Output of a DFT surrogate for possibly hypothetical materials:

With ML-r2SCAN shifted to the HSE06 gap, we obtain for trigonal strontium niobium vanadium nitride Sr4NbVN6 [P3, No. 143] a theoretical maximum power conversion efficiency of a 0.5 μm thick solar cell from direct absorption of 4 %. Calculations on trigonal lead hafnium fluoride PbHfF6 [P-31c, No. 163] with ML-r2SCAN shifted to the HSE06 gap yield a theoretical maximum power conversion efficiency of a 0.5 μm thick solar cell from direct absorption of 0 %. With ML-r2SCAN shifted to the HSE06 gap + SOC, we obtain for monoclinic strontium bismuth gallium oxide Sr2BiGa11O20 [C2, No. 5] a theoretical maximum power conversion efficiency of a 0.5 μm thick solar cell from direct absorption of 0 %. Calculations on monoclinic tantalum niobium vanadium oxide TaNb2VO10 [C2/m, No. 12] with ML-r2SCAN shifted to the HSE06 gap yield a theoretical maximum power conversion efficiency of a 0.5 μm thick solar cell from direct absorption of 1 %.